Estimates from a network trained on simulations for materials that may not exist

At the ML model of a dielectric-dependent hybrid + SOC level, a KNb0.75Sb0.25O3/SrZr0.75Hf0.25O3 heterostructure, pseudomorphic on Ba0.5Sr0.5Hf0.25Sn0.75O3(001) (remark: this method failed a lab check) shows a CBM of the second layer relative to the first layer of 2.63 eV.
According to an ML model of a dielectric-dependent hybrid + SOC, BiGaO3/LaAl0.5In0.5O3 on Ba0.5Pb0.5TiO3(001) (remark: this method failed a lab check) has a CBM of the second layer relative to the first layer of 2.15 eV.
At the ML model of a dielectric-dependent hybrid + SOC level, a K0.5Na0.5Ta0.5Nb0.5O3/La0.5Bi0.5GaO3 heterostructure, pseudomorphic on LaAl0.5Y0.5O3(001) (remark: this method failed a lab check) shows a CBM of the second layer relative to the first layer of 1.24 eV.
According to an ML model of a dielectric-dependent hybrid + SOC, a SrTiO3/Ba0.5Pb0.5HfO3 heterostructure, pseudomorphic on LSAT(001) (remark: this method failed a lab check) has a CBM of the second layer relative to the first layer of 0.70 eV.